orthorhombic Hf2NiPdZn4 (Amm2) by ML-r2SCAN -> density 10.5 g/cm³
rhombohedral CsF6Sb (R-3) by ML-r²SCAN+rVV10 -> density 4.31 g/cm³